# Output of a DFT surrogate for possibly hypothetical materials (not calculations)

Calculations on YZr3Si4C in I4/m with ML-r2SCAN+rVV10 yield a shear modulus G of 88 GPa.
With ML-DFT-r2SCAN, we obtain for Ti7SnNb4O26 in P2/m a formation energy of -3.05 eV/atom.
With ML-DFT-r2SCAN, we obtain for V6FeCu in Pm-3 a plasma frequency of 2.87 eV.
With ML-r2SCAN+rVV10, we obtain for non-crystalline TeON (38.9 at.% Te, 27.5 at.% O and 33.6 at.% N) (remark: a learned potential made the glass) a Young modulus of 37.9 GPa.
With ML-r2SCAN+rVV10 with HSE06 band edges, we obtain for the cadmium(0001)/ceria(111) interface an Ec − EF at the interface of 0.84 eV.
Calculations on F on Se's site in CdZn4Se5 in R3m (in the growth that favours it most) with ML-r2SCAN with HSE06 band edges (remark: further charges may be stable) yield a midgap formation energy of 0.98 eV.
With ML-r2SCAN+rVV10, we obtain for P25H35LaO4 in P1 a CBM effective mass of 8.2 m₀.
With ML-DFT-PBEsol, we obtain for Li16Ca6Pd7 in Pbcn a formation energy of -0.31 eV/atom.
Calculations on RbGePt2RhSe4 in R-3m (temperature: 300) with ML-r2SCAN+rVV10 yield an isotope-pure κph at T = 300 K, averaged over directions (BTE, r2SCAN) of 2.19 W m-1 K-1.
With ML-DFT-r2SCAN, we obtain for Mg9Si5 in P63/m (at 300 K) a monoisotopic lattice thermal conductivity of 2.52 W m-1 K-1.
With ML-r2SCAN+rVV10, we obtain for the (30-1) surface of NaTl3Ge4S6 in P21 a specific surface energy of 0.37 J/m2.
With an ML model of a learned potential, we obtain for non-crystalline GaAlTaON (23.5 at.% Ga, 9.9 at.% Al, 7.8 at.% Ta, 37 at.% O and 21.7 at.% N) a mass density ρm of 5.10 g/cm³.